Properties predicted by machine learning for materials that may not exist

We ran ML-r²SCAN+rVV10 shifted to the HSE06 gap on barium magnesium hydride (Ba2MgH6) (space group #166) and found that its long-wavelength refractive index is 2.0. When CuFePO6 (space group #15) is calculated with ML-r²SCAN+U shifted to the HSE06 gap, the long-wavelength refractive index is 2.5. When zirconium iridium arsenide (ZrIrAs) (space group #146) is calculated with ML-r²SCAN shifted to the HSE06 gap with spin–orbit coupling, the long-wavelength refractive index is 4.2. We ran ML-r²SCAN shifted to the HSE06 gap on Rb2Ba(TeO3)2 (space group #5) and found that its long-wavelength refractive index is 1.8. We ran ML-r²SCAN+rVV10 shifted to the HSE06 gap on Np2H2I3Cl (space group P3m1) and found that its long-wavelength refractive index is 2.2. When Rb2Se2 (space group Immm) is calculated with ML-r²SCAN shifted to the HSE06 gap, the long-wavelength refractive index is 1.8. We ran ML-r²SCAN+U shifted to the HSE06 gap on AcAlGe3Mo2O12 (space group P21) and found that its long-wavelength refractive index is 1.9. When cesium sodium hafnium chloride (CsNaHf2Cl8) (space group #1) is calculated with ML-r²SCAN+rVV10 shifted to the HSE06 gap, the long-wavelength refractive index is 1.9. We ran ML-r²SCAN+U shifted to the HSE06 gap on Ba6ZnNi5Si6O24 (space group #1) and found that its long-wavelength refractive index is 1.7. When thallium barium titanium oxide (Tl2BaTi2O8) (space group #166) is calculated with ML-r²SCAN shifted to the HSE06 gap, the long-wavelength refractive index is 2.1. When La3O2(AsO4) (space group Cmc21) is calculated with ML-r²SCAN shifted to the HSE06 gap, the long-wavelength refractive index is 2.0. When KRa2PuTi6O14 (space group P21/c) is calculated with ML-r²SCAN shifted to the HSE06 gap, the long-wavelength refractive index is 2.3. We ran ML-r²SCAN+rVV10 shifted to the HSE06 gap on barium magnesium arsenide (Ba2Mg2As3) (space group #12) and found that its long-wavelength refractive index is 2.9. We ran ML-r²SCAN+rVV10 shifted to the HSE06 gap on Sr5Ge3Te8 (space group #166) and found that its long-wavelength refractive index is 3.1. When thallium aluminum selenide (TlAlSe2) (space group #140) is calculated with ML-r²SCAN+rVV10 shifted to the HSE06 gap, the long-wavelength refractive index is 2.8. When ErCu(TeO3)2Br (space group #14) is calculated with ML-r²SCAN shifted to the HSE06 gap, the long-wavelength refractive index is 2.0. We ran ML-r²SCAN+rVV10 shifted to the HSE06 gap on Cr30F28N2O4S4 (space group #2) and found that its long-wavelength refractive index is 2.4. When silver bismuth tin selenide (AgBiSn2Se6) (space group #15) is calculated with ML-r²SCAN+rVV10 shifted to the HSE06 gap, the long-wavelength refractive index is 3.3. We ran ML-r²SCAN+rVV10 shifted to the HSE06 gap on Ca3Cu2Ge3O12 (space group #230) and found that its long-wavelength refractive index is 2.1. We ran ML-r²SCAN shifted to the HSE06 gap on silver mercury vanadium oxide (AgHgVO4) (space group #43) and found that its long-wavelength refractive index is 2.2. We ran ML-r²SCAN shifted to the HSE06 gap with spin–orbit coupling on Cs3Na2I3Cl2 (space group #139) and found that its long-wavelength refractive index is 1.7. We ran ML-r²SCAN shifted to the HSE06 gap on sodium thorium vanadium oxide (NaTh2V3O12) (space group #15) and found that its long-wavelength refractive index is 2.1. When sodium barium platinum oxide (Na2BaPt2O6) (space group #12) is calculated with ML-r²SCAN shifted to the HSE06 gap, the long-wavelength refractive index is 2.2. When GaSc3C2S2 (space group #156) is calculated with ML-r²SCAN shifted to the HSE06 gap, the long-wavelength refractive index is 3.1. When SmMgGeI (space group #166) is calculated with ML-r²SCAN+rVV10 shifted to the HSE06 gap, the long-wavelength refractive index is 3.2. When C10H18V4O6 (space group #2) is calculated with ML-r²SCAN+rVV10 shifted to the HSE06 gap, the long-wavelength refractive index is 1.9. When Rb2Cd2Si2O7 (space group #162) is calculated with ML-r²SCAN shifted to the HSE06 gap, the long-wavelength refractive index is 1.7. When uranium thallium indium oxide (UTlInO5) (space group #157) is calculated with ML-r²SCAN shifted to the HSE06 gap with spin–orbit coupling, the long-wavelength refractive index is 2.2. We ran ML-r²SCAN shifted to the HSE06 gap on NaSrAsO4 (space group #62) and found that its long-wavelength refractive index is 1.6. We ran ML-r²SCAN+rVV10 shifted to the HSE06 gap on (NH4)2HgCl4·H2O (space group Pbam) and found that its long-wavelength refractive index is 1.7. We ran ML-r²SCAN+rVV10 shifted to the HSE06 gap on K2Ru3Te4 (space group Fmmm) and found that its long-wavelength refractive index is 3.4. When barium yttrium gallium sulfide (BaYGaS4) (space group #11) is calculated with ML-r²SCAN shifted to the HSE06 gap, the long-wavelength refractive index is 2.3.